LaSc6Cu10Ag2 (space group R-3m)
functional: ML-r²SCAN
Drude plasma energy ħΩ_p: 3.04 eV

ZnSe0.5625Te0.4375/In0.375Al0.625As0.4375P0.5625 on GaAs(001)
functional: ML-HSE06 + spin-orbit coupling
remark: this method failed a lab check
CBO (In0.375Al0.625As0.4375P0.5625 − ZnSe0.5625Te0.4375): -0.15 eV

ZnB2S4 (space group Fd-3m), P at the S position (PS), in the growth limit that most favours this defect
functional: ML-r2SCAN with HSE06 band edges
remark: further charges may be stable
ΔHf (EF = E_VBM + Eg/2): 1.63 eV

CsTlMgSnO4 (space group R3)
functional: ML-r²SCAN
effective mass of a hole (m*h): 3.5 m₀

amorphous Ta–Si–La–O–N (18.7 at.% Ta, 12 at.% Si, 4.6 at.% La, 38.8 at.% O and 25.9 at.% N)
functional: ML-r²SCAN
remark: a learned potential made the glass
E_form: -2.21 eV atom⁻¹

Pn-3m Cu2O(111) on Fm-3m SrS(100)
functional: ML-r2SCAN+rVV10 with HSE06 band edges
VBO (Cu2O − SrS): 1.03 eV

In7Ni8SnB8Rh16 (space group Cmmm)
functional: ML-r²SCAN
Drude plasma energy ħΩ_p: 2.53 eV

GdSc3Zn4Sn (space group Fmmm)
functional: ML-r²SCAN
Drude plasma energy ħΩ_p: 2.67 eV

LiAl7O2N6 (space group P-3m1)
functional: ML-r²SCAN
bulk modulus K: 169 GPa

Si0.8125Ge0.1875–InAs0.75Sb0.25 heterointerface, pseudomorphic on InP(110)
functional: ML-HSE06 + spin-orbit coupling
remark: this method failed a lab check
CBO (InAs0.75Sb0.25 − Si0.8125Ge0.1875): 0.06 eV

Sr0.5Pb0.5Hf0.75Sn0.25O3–LaScO3 heterointerface, pseudomorphic on Sr0.5Pb0.5Hf0.75Sn0.25O3(001)
functional: an ML model of a dielectric-dependent hybrid + spin-orbit coupling
remark: this method failed a lab check
CBO (LaScO3 − Sr0.5Pb0.5Hf0.75Sn0.25O3): 1.11 eV

Na12Ga2Pd2Se11 (space group R3c), T/K = 300
functional: ML-r2SCAN+rVV10
isotope-pure lattice thermal conductivity (LTC): 0.58 W m⁻¹ K⁻¹

amorphous NiCoZrB (atomic ratio Ni:Co:Zr:B = 65:12:5:18)
functional: ML-r²SCAN
remark: a learned potential made the glass; the modulus is about 15% above a fully relaxed glass's
modulus of elasticity: 138 GPa

ScGaTe3 (space group Cmc21), neutral Te vacancy (VTe), Te-rich
functional: ML-HSE06+D3
ΔEf: 2.08 eV

a-Si0.9Ba0.1O1.9–GaSb interface
functional: ML-r2SCAN with hybrid band edges
remark: a learned potential made the glass; this method failed a lab check
conduction band offset (barrier for electrons): 3.39 eV

C13H22O3 (space group P21)
functional: ML-r2SCAN+rVV10
effective mass of a hole (m*h): 14.2 m₀

amorphous Ta–Al–Si–O–N (17.5 at.% Ta, 8.6 at.% Al, 8.2 at.% Si, 50.5 at.% O and 15.1 at.% N)
functional: an ML model of a learned potential
dens.: 5.46 g cm⁻³

AgInGeSe4 (space group I-4)
functional: ML-r²SCAN
effective mass of a hole (m*h): 0.92 m₀

GdGaAl22Ge6O48 (space group P1), Gd and Ge on each other's sites, charge: 0
functional: ML-r²SCAN
energy required to interchange two atoms on nearby lattice sites: 3.73 eV

SrMgCdTe3 (space group Cmcm), (021) surface
functional: ML-r²SCAN
E_vac − E_VBM: 5.33 eV

PdSe2 monolayer contacted by VSe2
functional: ML-r2SCAN+rVV10
unrelaxed separation energy per unit area: 0.29 J/m^2

AgZn2GaSe4 (space group Cm)
functional: ML-r2SCAN+rVV10
direction-averaged phonon thermal conductivity of the isotopically pure crystal at room temperature from the Boltzmann transport equation with r2SCAN: 1.70 W m⁻¹ K⁻¹

YAl2Sb3Te8S (space group Pmc21)
functional: ML-r2SCAN+rVV10
bulk modulus K: 26.0 GPa

CaNi4B4 (space group P42/n), neutral Ca vacancy, Ca-rich
functional: ML-r²SCAN
ΔEf: 3.04 eV